Machine-learning estimates, not calculations

Q: What does ML-r2SCAN+rVV10 give for CoSi2 (110) [Fm-3m] deposited on La2O3 (0001) [P-3m1] (remark: this method failed a lab check: work of separation)?
A: The work per unit area to separate the interface into two free surfaces is 1.23 J/m2.

Q: What does ML-r2SCAN+rVV10 give for NdCd (110) [Pm-3m] deposited on Ta2C (0001) [P-3m1]?
A: The work per unit area to separate the interface into two free surfaces is 3.1 J/m2.